# Learned estimates of DFT results for possibly hypothetical materials (not simulated directly)

Compound & Space group & Method & Rigidity modulus [GPa] \\
\hline
Na2Ga2Te3 & R32 & ML-r2SCAN & 12.1 \\
cubic scandium vanadium cobalt germanide (ScVCo$_{8}$Ge$_{2}$) & F$\bar{4}$3m & ML-r2SCAN & 49.0 \\
trigonal TlNbO$_{2}$F$_{2}$ & P31m & ML-r2SCAN+rVV10 & 20.2 \\
cubic copper nickel sulfide (CuNi$_{5}$S$_{8}$) & F$\bar{4}$3m & ML-r2SCAN & 43.2 \\
orthorhombic ordered W$_{0.75}$Mo$_{0.25}$NiPd & Pmmm & ML-r2SCAN & 108 \\
Co4Cu3Ni3 & R-3m & ML-r2SCAN & 84 \\
orthorhombic strontium yttrium germanide (SrYGe$_{3}$) & Cmcm & ML-r2SCAN & 27.8 \\
tetragonal Na$_{8}$Li(BN$_{2}$)$_{3}$(N$_{3}$)$_{3}$ & P4/mmm & ML-r2SCAN & 21.9 \\
tetragonal GaTaO$_{4}$ (gallium orthotantalate) & I4$_{1}$md & ML-r2SCAN+U & 110 \\
monoclinic Y$_{6}$GaTe$_{2}$S$_{3}$ & C2/m & ML-r2SCAN+rVV10 & 48.6 \\
tetragonal intermetallic PtRh$_{3}$Zn$_{2}$ & P4/mmm & ML-r2SCAN & 83 \\
Na2HfVPd4Pt4 & Pmmm, #47 & ML-PBEsol & 64 \\
triclinic strontium yttrium copper oxide (SrY$_{8}$Cu$_{7}$O$_{24}$) & P$\bar{1}$ & ML-r2SCAN+U & 76 \\
Hf6Ni16Zn7 & Fm-3m & ML-r2SCAN & 76 \\
tetragonal Ca$_{2}$Sc$_{2}$P$_{2}$O & I4/mmm & ML-r2SCAN+rVV10 & 55 \\
Zr2ZnSb & P21/m & ML-r2SCAN & 64 \\
orthorhombic gadolinium chromium oxide (Gd$_{2}$Cr$_{3}$O$_{12}$) & Fddd & ML-r2SCAN & 28.5 \\
tetragonal lanthanum nickel ruthenium germanide (La$_{2}$NiRuGe$_{2}$) & P$\bar{4}$m2 & ML-LDA & 35.5 \\
monoclinic silver manganese iron nitride (AgMn$_{3}$FeN$_{8}$) & C2/m & ML-r2SCAN+U & 35.7 \\
orthorhombic La$_{3}$BiO$_{4}$Se$_{3}$ & Amm2 & ML-r2SCAN & 32.7 \\
tetragonal intermetallic V$_{7}$Pt & I4/mmm & ML-r2SCAN & 80 \\
orthorhombic Zr$_{6}$Sc$_{6}$C$_{2}$N & Imm2 & ML-r2SCAN & 62 \\
orthorhombic Pb$_{2}$Ta$_{2}$O$_{7}$ (lead pyrotantalate) & Ima2 & ML-r2SCAN & 73 \\
Ti2Nb7Ni25P24 & P4/mmm & ML-r2SCAN+rVV10 & 85 \\